Machine-learning estimates, not calculations

ML-estimated HSE06 run on HfO2 (Pca21), Ca on Hf's site next to Fe on Hf's site finished: binding energy of the -1 complex = 0.76 eV
ML-HSE06 run on alpha-Al2O3 (R-3c), Hf_Al-Sc_Al pair (remark: shallow levels aren't counted) finished: -2/-3 level, VBM-referenced = 7.92 eV
ML-HSE06 run on bixbyite Sc2O3, B in place of one Sc atom beside B replacing a Sc atom finished: binding energy (positive if they attract) (B_Sc(0) + B_Sc(+1) → B_Sc–B_Sc(+1)) = 1.01 eV
ML-predicted HSE06 run on α-quartz SiO2 (P3221), Y in place of one Si atom beside a S_O substitution (remark: shallow levels aren't counted) finished: ε(+4/+3) − E_V = 0.33 eV
ML-predicted HSE06 hybrid DFT run on diamond cubic Si (Fd-3m), Sn on Si's site next to vanadium (V, which isn't a vacancy) on Si's site finished: pair binding energy (neutral pair from neutral constituents, positive means attraction) = 0.2 eV
ML-predicted HSE06 run on litharge-type SnO, nearest-neighbor pair of an O interstitial and Li on the Sn site (remark: shallow levels aren't counted) finished: 0/-1 ionization level above the VBM = 0.22 eV
estimated HSE06 run on rhombohedral perovskite LaAlO3, Na replacing a La atom beside a F atom occupying an O site finished: binding energy (positive if they attract) (F_O(+1) + Na_La(-2) → F_O–Na_La(-1)) = 0.52 eV
ML-estimated HSE06 run on 3C-SiC, substitutional Be on the Si sublattice next to a Ga_Si substitution finished: binding energy (attraction positive) for Be_Si(-2) + Ga_Si(-1) → Be_Si–Ga_Si(-3) = -1.05 eV
estimated HSE06 run on HfSiO4 (I41/amd), 1NN complex of S occupying one O site with the Zn-on-Hf substitution finished: binding energy (positive if they attract) (S_O(+4) + Zn_Hf(0) → S_O–Zn_Hf(+4)) = 3.85 eV
ML-predicted HSE06 run on beta-Si3N4 (P63/m), Sb_Si-Mn_i complex (remark: shallow levels aren't counted) finished: +3/+2 level relative to the VBM = 0.86 eV
surrogate HSE06 run on wurtzite GaN (P63mc), interstitial Cr next to interstitial Mn (remark: shallow levels aren't counted) finished: +3/+2 thermodynamic level (from VBM) = 1.03 eV
ML-predicted HSE06 run on wurtzite AlN, Ni_i defect in the first coordination shell of Si at a site normally held by Al finished: binding energy of the complex formed via Si_Al(+1) + Ni_i(-1) → Si_Al–Ni_i(0) = 1.03 eV
ML-HSE06 run on wurtzite ZnO, migration of the vanadium interstitial, +1 charge state finished: migration barrier = 1.02 eV
surrogate HSE06 run on β-Ga2O3, Se replacing an O atom paired with substitutional Zn on the Ga sublattice finished: pair binding energy (Se_O(+2) + Zn_Ga(-1) → Se_O–Zn_Ga(+1)) = 1.25 eV
estimated HSE06 run on diamond, Al on C's site next to interstitial N (remark: shallow levels aren't counted) finished: ε(-1/-2) − E_V = 4.15 eV
estimated r2SCAN run on BAs (F-43m), Hf(B) diffusing via V(B) with charge 0, zinc-blende finished: diffusion barrier = 3.8 eV
estimated r2SCAN run on Cu2O (Pn-3m), -3 state of diffusing N interstitials, cuprite finished: migration energy = 0.99 eV
ML-predicted HSE06 run on InGaZnO4 (P2/m), complex of Ta at an In site and Zn replacing a Ga atom, an ordered alloy (remark: shallow levels aren't counted) finished: ε(+2/+1) − E_V = 0.07 eV
ML-predicted HSE06 run on ceria (CeO2) (Fm-3m), Ga-on-Ce substitution adjacent to Si on the Ce sublattice finished: neutral binding energy = 0.69 eV
ML-estimated HSE06 run on cubic GaAs, substitutional Sc on the Ga site adjacent to the Ga_As substitutional defect (remark: shallow levels aren't counted) finished: transition level for -1/-2 relative to the VBM = 0.9 eV
surrogate HSE06 run on sphalerite ZnSe, nearest-neighbor pair of interstitial oxygen and a niobium atom occupying a zinc site (remark: shallow levels aren't counted) finished: 0/-1 level, VBM-referenced = 2.35 eV
ML-estimated HSE06 run on InP (F-43m), Ag hopping via vacancies, zinc-blende, on In's site, paired with a vacancy of In, charge -5 finished: migration barrier = 1.82 eV
ML-HSE06 run on B1 MgO, substitutional Zr on the Mg site adjacent to a single Be interstitial finished: binding energy (positive if they attract) (between neutral defects) = 0.89 eV
ML-estimated HSE06 run on Hf0.5Zr0.5O2 in hafnia's polar orthorhombic form, with Hf and Zr in alternate (001) planes, As on the O sublattice next to Al on the Hf sublattice (remark: shallow levels aren't counted) finished: transition level above valence band (+2/0) = 2.69 eV